Surrogate-model predictions

[estimated r2SCAN+rVV10] TiN(001) on top of W2B(101) (remark: this method has passed no lab check, and failed one on pairs that react): interface separation energy = 2.73 J m⁻²
[estimated r2SCAN+rVV10] P42/mnm CrO2(110) on Cmcm TaB(010): work of separation per unit area = 3.82 J m⁻²
[estimated r2SCAN+rVV10] Pm-3m LaPd3(111) on Pm-3m AuZn(100): work of separation per unit area = 2.69 J m⁻²
[estimated r2SCAN+rVV10] film of Pnma NiSi(001) on Pm-3m YbHg(110): work of separation per unit area = 2.45 J m⁻²
[estimated r2SCAN+rVV10] Cmcm YSi(001) on I4/mmm Hf3Te2(001): work of separation per unit area = 0.8 J m⁻²
[estimated r2SCAN+rVV10] film of R-3m HgIn(01-12) on F-43m GaP(100) (remark: this method failed a lab check: work of separation): work of separation per unit area = 1.34 J m⁻²
[estimated r2SCAN+rVV10] film of Fm-3m K2Te(110) on F-43m CdS(110): work of separation per unit area = 0.61 J m⁻²
[estimated r2SCAN+rVV10] film of Fm-3m Ac(110) on Pnma PtGe(101): work of separation per unit area = 2.68 J m⁻²
[estimated r2SCAN+rVV10] Fm-3m InTe(100) on P63/mmc Mg(0001): work of separation per unit area = 0.93 J m⁻²
[estimated r2SCAN+rVV10] film of I-42d AgGaTe2(101) on F-43m YPtSb(100): work of separation per unit area = 1.15 J m⁻²
[estimated r2SCAN+rVV10] Sr(111) on top of VSi2(0001) (remark: this method has passed no lab check, and failed one on pairs that react): interface separation energy = 1.55 J m⁻²
[estimated r2SCAN+rVV10] Li(110) on top of MoSi2(001) (remark: this method has passed no lab check, and failed one on pairs that react): interface separation energy = 2.29 J m⁻²